Machine-learning estimates, not calculations

PtSn(10-11)/ThSe2(100) interface by surrogate r²SCAN+rVV10 (remark: this method failed a lab check: work of separation) → work of separation 1.16 J/m²
TaNi2(110)/Co2MnGa(110) interface by surrogate r²SCAN+rVV10 → work of separation 4.65 J/m²
P63/mmc Tc(0001) on R-3m CdCl2(0001) by surrogate r²SCAN+rVV10 (remark: this method failed a lab check: work of separation) → work of separation 0.56 J/m²
CoSi(110)/Cu2SnTe3(121) interface by surrogate r²SCAN+rVV10 → work of separation 1.32 J/m²
Nb5B6(010)/Hf2Si(101) interface by surrogate r²SCAN+rVV10 → work of separation 4.34 J/m²
I-42d ZnSiAs2(100) on P63/mmc CuAlO2(10-10) by surrogate r²SCAN+rVV10 → work of separation 0.77 J/m²
Cmce CoGe2(201) on Cmcm YGe(001) by surrogate r²SCAN+rVV10 → work of separation 2.17 J/m²
NdHg(110)/ScPt3(100) interface by surrogate r²SCAN+rVV10 → work of separation 3.35 J/m²
Sn(100)/C40-structured TaSi2(11−21) interface by surrogate r²SCAN+rVV10 (remark: this method has passed no lab check, and failed one on pairs that react) → work of separation 1.73 J/m²
Lu(10-10)/BaHBr(001) interface by surrogate r²SCAN+rVV10 (remark: this method failed a lab check: work of separation) → work of separation 0.52 J/m²
Pnma HfSi(001) on P4/mmm FePt(001) by surrogate r²SCAN+rVV10 → work of separation 3.78 J/m²
Cu(110)/ScPt3(100) interface by surrogate r²SCAN+rVV10 → work of separation 3.46 J/m²
P6/mmm YB2(11-20) on Cmcm ZrSi2(001) by surrogate r²SCAN+rVV10 → work of separation 2.24 J/m²
Nb2GaC(0001)/LaSn3(111) interface by surrogate r²SCAN+rVV10 → work of separation 3.15 J/m²
PbSe(111)/CaCd2As2(0001) interface by surrogate r²SCAN+rVV10 → work of separation 0.65 J/m²
PdCoO2(01-15)/YbSi2(11-20) interface by surrogate r²SCAN+rVV10 → work of separation 3.12 J/m²
R-3m Bi(0001) on P63/mmc NiSb(0001) by surrogate r²SCAN+rVV10 → work of separation 1.39 J/m²
InN(11-20)/Sc2Te3(001) interface by surrogate r²SCAN+rVV10 → work of separation 0.8 J/m²
Pmmn Ag3Sn(001) on Fm-3m KBr(100) by surrogate r²SCAN+rVV10 (remark: this method failed a lab check: work of separation) → work of separation 0.33 J/m²
P63/mmc C(0001) on P4/nmm NaMgAs(101) by surrogate r²SCAN+rVV10 (remark: this method failed a lab check: work of separation) → work of separation 0.32 J/m²
RuAl(100)/V2C(110) interface by surrogate r²SCAN+rVV10 → work of separation 6.39 J/m²
LaPb3(100)/LaNi2(110) interface by surrogate r²SCAN+rVV10 → work of separation 1.95 J/m²
InGaP2(001) [zincblende (100)]/AlInN2(100) [wurtzite (11-20)] interface by surrogate r²SCAN+rVV10 → work of separation 1.96 J/m²
P63/mmc PdTe(10-11) on Cmcm HfTe5(010) by surrogate r²SCAN+rVV10 → work of separation 0.55 J/m²
YPt2(100)/CuAl(001) interface by surrogate r²SCAN+rVV10 → work of separation 3.19 J/m²
MgSiAs2(100)/Ba2TiO4(010) interface by surrogate r²SCAN+rVV10 → work of separation 1.57 J/m²
Pna21 CdP2(110) on P2/c GdTaO4(001) by surrogate r²SCAN+rVV10 → work of separation 0.7 J/m²
TbVO4(100)/CdTe(110) interface by surrogate r²SCAN+rVV10 → work of separation 0.49 J/m²
InAs(110)/hexagonal GaN(0001)A interface by surrogate r²SCAN+rVV10 → work of separation 1.31 J/m²
YB6(110)/InGaO3(11-20) interface by surrogate r²SCAN+rVV10 (remark: this method failed a lab check: work of separation) → work of separation 2.47 J/m²
Dy(10-10)/Nb(100) interface by surrogate r²SCAN+rVV10 → work of separation 2.85 J/m²
Ta(110)/ZrSiSe(001) interface by surrogate r²SCAN+rVV10 → work of separation 2.08 J/m²